These calculated values have been blurred a little, so none is exact

SiGe in F-43m, interstitial Sn diffusion, ordered zinc-blende, charge 0 by approximate r2SCAN -> diffusion barrier (in all three dimensions) 1.54 eV
CdTe in F-43m, Ca interstitial with charge +2, zinc-blende by approximate r2SCAN -> hopping barrier for long-range diffusion (in all three dimensions) 0.67 eV
Y3Al5O12 in Ia-3d, La migration by the interstitial mechanism, garnet, charge +3 by approximate r2SCAN (remark: r2SCAN's barrier changed by -0.34 eV from the smaller supercell to the larger, so it may not be converged in the cell's size; In r2SCAN a form with the displaced host atom further from the guest, or the host further rearranged, lies up to 0.4 eV below the lowest compact form) -> rate-limiting migration barrier (in all three dimensions) 1.91 eV
In0.5Ga0.5As, with In and Ga in alternate (001) planes (the real alloy is mostly random), Cl in interstitial configuration carrying total charge +1 by approximate r2SCAN -> energy barrier for diffusion (excluding formation) (within the (0 0 1) plane) 1.14 eV
ZrO2, Pt(i)(+2), monoclinic by approximate r2SCAN -> migration barrier (along [1 0 1]) 3.61 eV
Pt in Fm-3m, Mn(Pt) diffusing via V(Pt), fcc by approximate r2SCAN (remark: In r2SCAN the guest polarises the host, so that the supercell has 16 Bohr magnetons at the lowest form, and 8 at the saddle) -> migration energy (in all three dimensions) 0.93 eV
BN in P63/mmc, Ru migration by the interstitial mechanism, hexagonal, charge +1, unpaired electrons: 1 by approximate r2SCAN (remark: If the spin changes on the way, to 3 unpaired electrons, the barrier in r2SCAN could be as low as 1.15 eV; If the spin changes on the way, to 3 unpaired electrons, the barrier in HSE06 could be as low as 1.23 eV) -> migration barrier (within the (0 0 1) plane) 1.42 eV
rhombohedral LiTaO3, F_O-V_O pair, q = +1 by approximate r2SCAN -> kinetic barrier to long-range diffusion (at least along [1 2 -1]) 2.21 eV
3C-SiC, Sn_i(+2) by approximate r2SCAN (remark: The final single points moved r2SCAN's barrier by +0.29 eV, so it depends on the k-points, or on which electronic state a run finds; In r2SCAN another form that isn't compact lies up to 0.3 eV below the one that the barrier counts from; At the lowest form or the saddle a carrier is only weakly bound, and spreads over much of the supercell; At the highest saddle the closed shell isn't the lowest electronic state) -> kinetic barrier to long-range diffusion (in all three dimensions) 4.1 eV
GaP in F-43m, B(i) in charge state -1, zinc-blende by approximate r2SCAN -> hopping barrier for long-range diffusion (in all three dimensions) 1.37 eV
crystalline InGaZnO4, with Ga and Zn ordered in rows, +3 state of Fe atom at an interstitial site, unpaired electrons: 5 by approximate HSE06 -> migration energy (along [0 1 0]) 1.32 eV
tetragonal SnO in P4/nmm, diffusion of interstitial vanadium, q = +2, unpaired electrons: 3 by approximate r2SCAN meta-GGA -> (0 0 1) in-plane migration barrier 1.61 eV
rutile SnO₂ in P4₂/mnm, interstitial vanadium diffusion, q = +3, unpaired electrons: 2 by approximate r2SCAN meta-GGA -> barrier to migration in the [0 0 1] direction 0.81 eV
BAs, Be_B with a neighbouring V_B [-4], zinc-blende by approximate r2SCAN (remark: The guest and the vacancy have formal charges of one sign, so they may repel, and be kept together only by the definition; In r2SCAN a form with the empty site further from the guest, or the host further rearranged, lies up to 0.3 eV below the lowest compact form; The r2SCAN search in 216 sites also met a path whose top is at only about 3.1 eV) -> migration barrier (in all three dimensions) 3.59 eV
Al2O3 in C2/m, vacancy-mediated gallium diffusion, θ-phase, on Al's site, paired with a vacancy of Al, charge -3 by approximate r2SCAN -> rate-limiting migration barrier (along [0 1 0]) 2.78 eV
WS2 in P63/mmc, interstitial Fe diffusion, bulk 2H, charge 0, unpaired electrons: 2 by approximate r2SCAN -> migration barrier (within the (0 0 1) plane) 1.16 eV
TiN in Fm-3m, substitutional In on the Ti sublattice diffusing with a Ti vacancy, rock-salt by approximate r2SCAN -> migration barrier (in all three dimensions) 4.08 eV
zinc-blende InP, interstitial W atom, q = +1, unpaired electrons: 1 by approximate r2SCAN (remark: The search reached its limit of time before it had tried every likely hop, so a lower path is likelier than usual; If the spin changes on the way, to 3 unpaired electrons, the barrier in r2SCAN could be as low as 0.95 eV; If the spin changes on the way, to 3 unpaired electrons, the barrier in HSE06 could be as low as 0.78 eV) -> migration enthalpy (in all three dimensions) 1.71 eV
In2O3 in Ia-3, Sn substituting In and migrating via a In vacancy carrying total charge -2, bixbyite by approximate HSE06 -> hopping barrier for long-range diffusion (in all three dimensions) 2.75 eV
GaAs in F-43m, S migration by the vacancy mechanism, zinc-blende, on As's site, paired with a vacancy of As, charge -2 by approximate HSE06 -> migration barrier (in all three dimensions) 3.11 eV
CaF2 in Fm-3m, Al on interstitial sites with charge +3, fluorite-type by approximate HSE06 (remark: 2 of the search's elastic bands or relaxations gave no result, which could hide a lower path) -> migration barrier (in all three dimensions) 1.77 eV
GeO2 in P3121, Ta migration by the interstitial mechanism, α-quartz, charge +2, unpaired electrons: 1 by approximate HSE06 (remark: In r2SCAN a form with the displaced host atom further from the guest, or the host further rearranged, lies up to 0.3 eV below the lowest compact form) -> diffusion barrier (along [0 0 1]) 1.37 eV
YF3 in Pnma, P migration by the interstitial mechanism, orthorhombic, charge +5 by approximate r2SCAN (remark: 1 of the search's elastic bands or relaxations gave no result, which could hide a lower path) -> migration barrier (along [0 1 0]) 2.69 eV
SrTiO3 in I4/mcm, migration of interstitial indium, tetragonal, charge +3 by approximate HSE06 -> migration energy (in all three dimensions) 0.76 eV
BeO in P63mc, H atom at an interstitial site in the +1 charge state, wurtzite by approximate r2SCAN -> rate-limiting migration barrier (within the (0 0 1) plane) 0.49 eV
cuprite Cu2O, diffusing H interstitials in charge state +1 by approximate r2SCAN -> migration barrier (in all three dimensions) 0.38 eV
Al, Pt substituting Al and migrating via a Al vacancy, fcc by approximate r2SCAN -> migration enthalpy (in all three dimensions) 1.31 eV
Ga2O3, In atom at an interstitial site with charge +3, β-phase by approximate r2SCAN (remark: In r2SCAN a form with the displaced host atom further from the guest, or the host further rearranged, lies up to 0.2 eV below the lowest compact form) -> rate-limiting migration barrier (along [0 1 0]) 0.85 eV
TiO2 in P42/mnm, vanadium migration by the interstitial mechanism, rutile, charge +5 by approximate r2SCAN (remark: In r2SCAN a form with the displaced host atom further from the guest, or the host further rearranged, lies up to 0.3 eV below the lowest compact form) -> migration barrier along [0 0 1] 0.06 eV
Ge in Fd-3m, vacancy-mediated In diffusion, diamond-cubic, on Ge's site, paired with a vacancy of Ge, charge -1 by approximate HSE06 (remark: At the lowest form or the saddle a carrier is only weakly bound, and spreads over much of the supercell) -> diffusion barrier (in all three dimensions) 1.25 eV
LaAlO3 in R-3c, migration of interstitial cobalt, rhombohedral, charge 0, unpaired electrons: 1 by approximate HSE06 -> diffusion barrier (in all three dimensions) 1.89 eV
wurtzite AlN, diffusing Ge interstitials, q = 0 by approximate HSE06 -> diffusion barrier (within the (0 0 1) plane) 1.41 eV